formula; method; remark; reversible work per unit area to separate the interface into two free surfaces [J m-2]
In(101) on MoSi-ended Mo3Si(001) (A15 structure); ML-r2SCAN+rVV10; this method failed a lab check; 2.37
In(101)/scheelite-type PbWO4(001) stack; ML-r2SCAN+rVV10; this method failed a lab check; 0.39
In(101)/spinel-type ZnGa2O4(001) stack; ML-r2SCAN+rVV10; this method failed a lab check; 0.85
RuAl(110)/La-terminated X1 oxyorthosilicate-type La2SiO5(010) stack; ML-r2SCAN+rVV10; this method failed a lab check; 1.10
Zn(0001)/anti-anatase-type Mo2N(101) stack; ML-r2SCAN+rVV10; this method failed a lab check; 2.22
Pb(001)/rutile-type IrO2(110) stack; ML-r2SCAN+rVV10; this method failed a lab check; 1.96
Nb(110)/rhombohedral oxyfluoride-type YOF(0001) stack; ML-r2SCAN+rVV10; this method failed a lab check; 0.60
Sn(100)/O-terminated delafossite-type PdCoO2(0001) stack; ML-r2SCAN+rVV10; this method failed a lab check; 2.32